Estimated by a model fitted to DFT

compound  theory  remark  W_sep [J/m²]
P4/mmm MnGa (001)/I4_1/a barium tungstate (001) interface  estimated r2SCAN+rVV10  this method failed a lab check: work of separation  1.04
P4_2/mnm tantalum dioxide (100)/P6_3/mmc vanadium aluminum carbide (0001) interface  estimated r2SCAN+rVV10  -  3.65
Pbcn ditungsten carbide (010)/P4_2/mnm dititanium nitride (111) interface  estimated r2SCAN+rVV10  -  4.91
P6_3/mmc ruthenium (0001)/Cmcm niobium monoboride (001) interface  estimated r2SCAN+rVV10  -  4.93
Pnma dinickel silicide (101)/I-42d silver aluminum selenide (110) interface  estimated r2SCAN+rVV10  this method failed a lab check: work of separation  1.52
Pm-3m PrHg(111) on Im-3m Na(110)  estimated r2SCAN+rVV10  -  0.88
Pm-3m LiTl(100) on Im-3m Nb(111)  estimated r2SCAN+rVV10  -  2.31
Fm-3m calcium (100)/C2/m Ga4GeO8 (20-1) interface  estimated r2SCAN+rVV10  this method failed a lab check: work of separation  1.78
Pnnm Pd2B (101)/Pm-3m neodymium hexaboride (111) interface  estimated r2SCAN+rVV10  -  2.17
Pm-3m scandium trialuminide (100)/Pm-3m MgPd (100) interface  estimated r2SCAN+rVV10  -  3.72
Fm-3m Ni(100) on Fdd2 Ag2O3(010)  estimated r2SCAN+rVV10  this method failed a lab check: work of separation  5.41
Im-3m tungsten (110)/Pm-3m FeNi3 (100) interface  estimated r2SCAN+rVV10  -  6.11
Pm-3m LaPb3 (110)/I4/m Ta4N5 (001) interface  estimated r2SCAN+rVV10  -  1.5
R-3m CuAlO2(11-20) on Imma NiFe2O4(100) [spinel (110)]  estimated r2SCAN+rVV10  -  1.58
Fd-3m YPt2 (111)/Fd-3m YRh2 (111) interface  estimated r2SCAN+rVV10  -  4.4
P6/mmm NbAu2 (10-10)/C2/c SrGa4O7 (001) interface  estimated r2SCAN+rVV10  this method failed a lab check: work of separation  2.84